The following values are all machine-learning estimates of the named functional's results, rather than calculations or measurements. Some random noise has been added.

The short answer is that the surrogate DFT (r2SCAN) separation energy per unit area (after relaxation, impurity kept on the side that minimizes the energy) for Au (111) on TiSi (001) with Al impurities at 1.3e15 cm⁻² between them (remark: not checked against measurements) is about 1.6 J/m^2.
At the surrogate DFT (r2SCAN) level, the relaxed separation work for the RuAl (110)/ScB2 (10-11) stack with 7.2 atoms of H per square nanometre between the layers (remark: not checked against measurements) is about 2.0 J/m^2.
In this work, the E_bind for neutral pair from neutral constituents (positive = bound) for Sn on Si's site next to vanadium on Si's site in diamond cubic Si (Fd-3m) at the surrogate hybrid DFT (HSE06) level is 0.5 eV.
Within the surrogate hybrid DFT (HSE06) approximation, the binding energy Eb for neutral defects (positive means attraction) for copper at an interstitial site paired with vanadium at an interstitial site in alpha-GaN takes the value about 1.27 eV.
Using surrogate DFT (r2SCAN), we find that the segregation energy per atom (most stable interface position minus a position inside the semiconductor) for Ga substituting for Si sitting between the Os film and the SiGe (100) surface (remark: an idealized interface) is about -0.8 eV.
In the surrogate hybrid DFT (HSE06) description of the Cd_Y–Vac_O center in cubic O3Y2, the binding energy (positive if they attract) (between neutral defects) is 4.5 eV.
System: the dopant-decorated vacancy Sb2Se2V in diamond cubic silicon (#227); functional: surrogate hybrid DFT (HSE06); overall cluster binding energy (all species neutral, positive when more stable than the fully separated parts): 8.5 eV.
With exchange and correlation described by surrogate hybrid DFT (HSE06), the binding energy (positive if they attract) (between neutral defects) for a substitutional Cr dopant next to Cl at an interstitial site in germanium (Ge) is 0.8 eV.
If surrogate hybrid DFT (HSE06) is used for the Cr$_{\mathrm{i}}$-Re$_{\mathrm{Si}}$ associate in zinc-blende Si$_{0.5}$Ge$_{0.5}$ (F$\bar{4}$3m, chemically ordered alloy), the resulting complex binding energy (energy cost of separating the pair) for neutral defects is 2.6 eV.
